A fitted model's guesses for known or invented materials (not simulated directly).

Calculations on Sr2PtZn3 (C2/c) with ML-DFT (r2SCAN) yield a formation energy of -0.49 eV/atom.
Calculations on amorphous Se₅₇S₂₄Ga₁₉ with ML-r2SCAN+rVV10 (remark: a learned potential made the glass) yield a Young's modulus (Y) of 18.1 GPa.
With ML-r2SCAN+rVV10, we obtain for a Cu(100) contact to ML BiOCl a rigid work of separation of 0.47 J m⁻².
Calculations on the (110) surface of MgSc2S4 (Pbam) with ML-r2SCAN+rVV10 yield an ionization potential of 6.02 eV.
Calculations on the (10-10) surface of ZnTiN2 (P63mc) with ML-DFT (r2SCAN) yield an ionization potential of 5.08 eV.
Calculations on K₂Fr₂OCl₂ (I4/mmm) with ML-r2SCAN+rVV10 yield a formation energy of -1.82 eV/atom.
With ML-r2SCAN+rVV10, we obtain for amorphous ZrO₂-HfO₂-TiO₂-Ta₂O₅ (28.3 mol% HfO₂, 22.2 mol% TiO₂ and 1 mol% Ta₂O₅, balance ZrO₂) (remark: a learned potential made the glass) a mass density (ρ) of 6.39 g/cm³.
With ML-RPBE, we obtain for the (010) surface of CaNi2Cu3 (Cmcm) a hydrogen adsorption energy calculated with the RPBE functional of -0.53 eV.
Calculations on crystalline Mo3WC4 on amorphous Al2O3 with ML-DFT (r2SCAN) (remark: a learned potential made the glass) yield an unrelaxed work of adhesion of 0.88 J m⁻².
With an ML model of a learned potential, we obtain for amorphous SrO-SiO₂-Al₂O₃ (39.8 mol% SiO₂ and 13.6 mol% Al₂O₃, balance SrO) a mass density (ρ) of 3.43 g/cm³.
Calculations on Mn₂LuGe₂ (P6/mmm) with ML-DFT (r2SCAN) yield a plasma energy ħω_p of 2.39 eV.
With ML-DFT (r2SCAN), we obtain for a Pt₂V(110) slab (Immm) a vacuum work function of 5.07 eV.
With ML-DFT (r2SCAN), we obtain for the Al–Ca antisite pair in Al₆Ca₅ (Cmmm) (charge: 0) a swap energy ΔE_swap for two nearby atoms of 1.85 eV.
With ML-r2SCAN+rVV10, we obtain for amorphous Te23As9Se68 (remark: a learned potential made the glass) a ΔE_form of 0.07 eV/atom.
With ML-DFT (r2SCAN), we obtain for amorphous Ge85Sr15 oxynitride with 17% N (remark: a learned potential made the glass) a predicted bandgap with tail states of 2.85 eV.
With ML-r2SCAN+rVV10, we obtain for amorphous Ta55W22Ti12As11 oxide (remark: a learned potential made the glass) a ΔE_form of -2.70 eV/atom.
With ML-r2SCAN+rVV10, we obtain for a Sc₃NSb(111) slab (Pm3̄m) a vacuum work function of 3.96 eV.
Calculations on IrMnMgO₆ (P3̄1c) with ML-r2SCAN+U yield a bulk modulus B_0 of 144 GPa.
Calculations on ScZn₁₂/Si(111), with In segregated at the interface with ML-r2SCAN with HSE06 band edges (remark: this method failed a lab check) yield a Schottky barrier to the conduction band of 0.50 eV.
With ML-r2SCAN+rVV10, we obtain for Ag₃Ge₅P₆ (I4̄3m) a hole effective mass m_p* of 0.73 m_e.
With ML-DFT (r2SCAN), we obtain for Cr₄AlAgS₈ (F4̄3m) (remark: without LO-TO splitting) a highest Γ-point phonon frequency of 421 cm^-1.
Calculations on O₁₂H₁₆P₆Zn (Fddd) with ML-r2SCAN+rVV10 yield an electron band mass of 2.42 m_e.
With ML-DFT (r2SCAN), we obtain for NiPdLa (P6₃/mmc) a G-modulus of 21.6 GPa.
With ML-r2SCAN+rVV10, we obtain for Mg(0001) on Mo-ended Mo3Si(110) (A15 structure) (remark: this method failed a lab check) an ideal work of separation of 2.70 J m⁻².
Calculations on Ir₃Pd₄V₂ (C2/m) with ML-DFT (r2SCAN) yield a plasma energy ħω_p of 3.35 eV.
With ML-r2SCAN and r2SCAN+rVV10, we obtain for Cr2Cd3Ag4Ge2Se4S8 (C2) a high-frequency dielectric constant ε_∞ of 7.69.
Calculations on a ZnLa₆N₂(104) slab (I4/mmm) with ML-r2SCAN+rVV10 yield a surface energy of 0.92 J m⁻².
With ML-r2SCAN with HSE06 band edges, we obtain for lithium at the zinc position (LiZn) in kesterite ZnAg₂SiSe₄ (in the growth that favours it most) (remark: further charges may be stable) a defect formation energy with E_F halfway between the VBM and CBM of -0.07 eV.
Calculations on SnZnCd₂F₈ (I4/mmm) with ML-DFT (r2SCAN) yield a predicted electronic band gap of 3.05 eV.
With ML-r2SCAN+rVV10, we obtain for TaSb (P6̄m2) a formation energy of -0.05 eV/atom.
Calculations on Mg6As3P (P42/nmc) with ML-DFT (r2SCAN) yield an optical dielectric constant calculated with r2SCAN of 7.20.
Calculations on the PbZrₓSn₁₋ₓO₃ (x = 0.25)–KₓNa₁₋ₓTaO₃ (x = 0.5) heterointerface, (001) orientation, at the in-plane lattice constant of LaScO₃ with an ML model of a dielectric-dependent hybrid + spin-orbit coupling (remark: this method failed a lab check) yield a CBO (K₀.₅Na₀.₅TaO₃ − PbZr₀.₂₅Sn₀.₇₅O₃) of -0.32 eV.